Surrogate-model predictions

ML-estimated r²SCAN predicts that silicon-vacancy-assisted migration of silicon-site hafnium in cobalt disilicide in Fm-3m, #225 (fluorite-type) has a migration barrier of 2.29 eV.
estimated r²SCAN gives interstitial sulfur (S_i) diffusion in indium phosphide (q = +1) a migration barrier of 1.08 eV.
ML-estimated HSE gives interstitial selenium (Se_i) diffusion in gallium nitride (q = 0) a migration barrier of 1.3 eV.
ML-estimated r²SCAN gives interstitial vanadium diffusion in germanium dioxide in P42/mnm, #136 (rutile, q = +5) a migration barrier of 0.94 eV.
surrogate r²SCAN gives O migration by the interstitial mechanism in MoS2 in P63/mmc (bulk 2H, charge 0) a migration barrier of 1.34 eV.
estimated r²SCAN gives interstitial bromine (Br_i) diffusion in scandium oxide in Ia-3, #206 (bixbyite, q = -1) a migration barrier of 1.73 eV.
ML-r²SCAN predicts that interstitial bromine (Br_i) diffusion in tungsten diselenide in P63/mmc, #194 (bulk 2H, q = +1) has a migration barrier of 0.96 eV.
estimated r²SCAN gives interstitial fluorine (F_i) diffusion in silver a migration barrier of 0.3 eV.